Compound  Symmetry  Case  Theory  Remark  Result
20.9Al₂O₃-38HfO₂-35.4SiO₂-5.7Sc₂O₃ glass (mol%)  -  -  ML-r2SCAN+rVV10  a learned potential made the glass  Young's modulus (Y) 117 GPa
LaSi₂Pd₃  P6/mmm, No. 191  -  ML-r2SCAN  -  intraband plasma frequency 5.05 eV
CaB₂O₄(001)/ScNbO₄(110) heterojunction  -  -  ML-r2SCAN+rVV10 with HSE06 band edges  -  valence band offset E_v(CaB₂O₄) − E_v(ScNbO₄) -0.01 eV
Er2CCl2  R-3  -  ML-HSE06  4f levels left out  predicted electronic band gap 1.58 eV
KGaP₄HF₁₅  I-4, No. 82  -  ML-HSE06  -  predicted electronic band gap 6.86 eV
MgPtZn₂  P4₁22, No. 91  -  ML-PBEsol + SOC  -  bulk resistivity at room temperature 16.0 micro-ohm cm
V6AsP  F4132  neutral P vacancy, P-rich  ML-r2SCAN  -  ΔE_f 4.63 eV
Ge/Zn0.6875Mg0.3125S0.625Te0.375 on Si0.03Ge0.97(001)  -  -  ML-HSE06 + SOC  this method failed a lab check  conduction band offset E_c(Zn₀.₆₈₇₅Mg₀.₃₁₂₅S₀.₆₂₅Te₀.₃₇₅) − E_c(Ge) 0.27 eV
Tl(0001)/1L-ZrS₂  -  -  ML-r2SCAN+rVV10 with HSE06 band edges  this method failed a lab check  n-type barrier height 0.28 eV
AgLaO₃  F-43m, No. 216  -  ML-r2SCAN  -  ΔH_f -1.79 eV per atom
Pb₃Zn₃(BO₃)₄  P6₃/m, No. 176  -  ML-r2SCAN  -  CBM effective mass 0.87 m₀
Sr7TiCoPt3Au2  Cmce  -  ML-r2SCAN  -  ΔH_f -0.61 eV per atom